crystal & space group & system & theory & remark & result \\
\hline
SnCu8S8 & P-4m2 & - & ML-r²SCAN & - & ρλ figure of merit along the worst transport axis 21.9 ×10⁻¹⁶ Ω m² \\
K2O & Ibam & - & ML-r²SCAN & - & volume per atom 22.9 Å^3/atom \\
Bi2Hg3P4 & Pm & - & ML-r2SCAN+rVV10 & - & interband imaginary permittivity ε″ at 0.5 eV 10.1 \\
Au4PdLa2Ge3 & P-4m2 & - & ML-r²SCAN & - & absorptance averaged over the solar spectrum in the opaque limit 43.4 % \\
yttrium oxide (Y2O3) & Fddd & Y vacancy, growth conditions most conducive to defect formation & ML-r2SCAN with HSE06 band edges & further charges may be stable & charge-state +2 formation energy (E_F at the VB maximum) 4.20 eV \\
GeTe3Se8 & Fdd2 & - & ML-r2SCAN+rVV10 and r2SCAN & - & polaronic electron mass 0.58 m_0 \\
amorphous Ge0.5O0.16H0.34 (1.896 g/cc) & - & - & ML-r2SCAN with HSE06's shift & a learned potential made the glass; this method failed a lab check & real part of the refractive index at 633 nm 2.69 \\
AgNi4Mn & F-43m & - & ML-r²SCAN & - & reflectivity for light of wavelength 650 nm 63.6 % \\